Machine-learning estimates, not calculations

monoclinic HfO2 (space group P21/c), In on Hf's site next to Na on Hf's site by estimated HSE06 (remark: shallow levels aren't counted) => transition level above valence band (-2/-4) 2.06 eV